| Compound | Symmetry | Theory | Remark | Result |
|---|---|---|---|---|
| BiOI monolayer/Ti$_3$C$_2$Cl$_2$ | - | ML-r2SCAN+rVV10 | - | W$_{ad}$ (unrelaxed) 0.2 J/m2 |
| TaCOF7 | Cm | ML-r2SCAN | - | bulk modulus B$_0$ 11 GPa |
| LiCa$_2$NiN$_2$ | Pmmm, no. 47 | ML-r2SCAN | - | predicted E$_{gap}$ 0.0 eV |
| ZrNCl monolayer/Pd(100) | - | ML-r2SCAN+rVV10 | - | W$_{ad}$ (unrelaxed) 0.6 J/m2 |
| amorphous Si84La16 oxynitride with 47% N | - | ML-r2SCAN | a learned potential made the glass | static dielectric constant 10 |
| Ce$_{20}$Co$_6$Ni$_9$Sb$_{40}$ | Amm2, no. 38 | ML-r2SCAN | - | ħω_p 1.7 eV |
| VSbPd$_5$W$_2$ | P$\bar{3}$, no. 147 | ML-HSE06 | - | predicted E$_{gap}$ 0.0 eV |
| BiHf$_3$O$_3$P$_3$ | I2$_1$3, no. 199 | ML-r2SCAN | - | bulk modulus B$_0$ 126 GPa |
| Mo$_9$S$_{14}$ | R32, no. 155 | ML-HSE06, on the structure from r2SCAN+U | - | high-frequency dielectric constant (HSE06) 12 |
| amorphous (Al$_2$O$_3$)$_{0.316}$(HfO$_2$)$_{0.368}$(BaO)$_{0.316}$ | - | ML-r2SCAN | a learned potential made the glass | static dielectric constant 12 |
| Nb$_2$Se$_3$(10$\bar{1}$) on a MgS(100) substrate | - | ML-r2SCAN+rVV10 | this method failed a lab check | ideal work of separation 0.3 J/m2 |
| MnTeS$_4$ homobilayer | - | ML-r2SCAN+rVV10 | this method failed a lab check | W$_{sep}$ 0.32 J/m2 |